Machine-learning estimates, not calculations

* 3C-silicon carbide (F4̄3m, No. 216), complex formed by germanium at the silicon position and manganese at the carbon position: ML-predicted DFT-HSE06 complex binding energy for Fermi level at the conduction band minimum (positive if bound) 0.15 eV
* zincblende SiGe, Sb_Si-Zn_Si pair, an ordered alloy: ML-DFT-HSE06 complex binding energy for Fermi level at the conduction band minimum (positive if bound) 0.58 eV
* cubic Y2O3 (Ia-3), Sc on Y's site next to Zn on Y's site: ML-DFT-HSE06 complex binding energy for Fermi level in the middle of the gap (positive if bound) 0.17 eV
* rutile SnO₂ (P4₂/mnm), Cl_O-V_Sn pair: ML-estimated DFT-HSE06 complex binding energy for Fermi level at the conduction band minimum (positive if bound) 3.44 eV
* hexagonal BN, Ga_N-Mnᵢ pair: surrogate DFT-HSE06 complex binding energy for neutral pair from neutral constituents (positive if bound) 3.85 eV
* zincblende GaAs, Sb_Ga-Niᵢ pair: estimated DFT-HSE06 complex binding energy for neutral pair from neutral constituents (positive if bound) 0.17 eV
* alpha-quartz SiO₂ (P3₂21), Sn_Si-Sr_Si pair: surrogate DFT-HSE06 complex binding energy for Fermi level at the valence band maximum (positive if bound) 0.53 eV
* β-Ga₂O₃ (C2/m), C_Ga-Ge_Ga pair: surrogate DFT-HSE06 complex binding energy for neutral pair from neutral constituents (positive if bound) 0.46 eV
* bixbyite In2O3 (Ia-3), Cu on In's site next to Zn on In's site: estimated DFT-HSE06 complex binding energy for Fermi level at the host's own trapped hole's level (positive if bound) 0.52 eV
* wurtzite AlN (P6₃mc), K_Al-V_Al pair: ML-predicted DFT-HSE06 complex binding energy for (K_Al-V_Al)′′′′ from K_Al′′ + V_Al′′ (positive if bound) -0.43 eV
* monoclinic ZrO2 (P21/c), Ba on Zr's site next to interstitial C: ML-DFT-HSE06 complex binding energy for Fermi level at the conduction band minimum (positive if bound) -0.45 eV
* o-HfO₂ (Pca2₁), V_Hf-Nᵢ pair: ML-DFT-HSE06 complex binding energy for neutral pair from neutral constituents (positive if bound) 5.08 eV